ML estimates for possibly hypothetical materials.

ML-r²SCAN+rVV10 run on Y3AlC3 in No. 43 finished: shear modulus of elasticity = 59 GPa
ML-r²SCAN+U run on LiCrGe2O6 in No. 15 finished: shear modulus of elasticity = 62 GPa
ML-DFT (r2SCAN) run on VRh2Zn in No. 47 finished: shear modulus of elasticity = 85 GPa
ML-DFT (r2SCAN) run on NdPd3S4 in No. 223 finished: shear modulus of elasticity = 34.4 GPa
ML-r²SCAN+U+rVV10 run on Tl2MgFeF6 in No. 71 finished: shear modulus of elasticity = 31.8 GPa
ML-r²SCAN+D4 run on C10H20ClNO3 in No. 9 finished: shear modulus of elasticity = 5.2 GPa
ML-r²SCAN+rVV10 run on C12H12CoN4O4 in No. 15 finished: shear modulus of elasticity = 8.9 GPa
ML-r²SCAN+U+rVV10 run on Pd2IClF4 in Pmma finished: shear modulus of elasticity = 13.9 GPa
ML-r²SCAN+rVV10 run on Ba2PtH4 in No. 139 finished: shear modulus of elasticity = 19.1 GPa
ML-DFT (r2SCAN) run on La3Ag2N in No. 65 finished: shear modulus of elasticity = 22.3 GPa
ML-DFT (r2SCAN) run on Nd2WO6 in I41/acd finished: shear modulus of elasticity = 55 GPa
ML-DFT (r2SCAN) run on Cr8InGaNi2 in P4/mmm finished: shear modulus of elasticity = 79 GPa
ML-r²SCAN+rVV10 run on YAs4RhS4 in No. 166 finished: shear modulus of elasticity = 21.5 GPa
ML-DFT (r2SCAN) run on Sc2TiZnC in No. 123 finished: shear modulus of elasticity = 93 GPa
ML-DFT (r2SCAN) run on ordered Sc0.5Al0.5N in No. 152 finished: shear modulus of elasticity = 85 GPa
ML-DFT (r2SCAN) run on HoBN3H3 in P63/m finished: shear modulus of elasticity = 36.5 GPa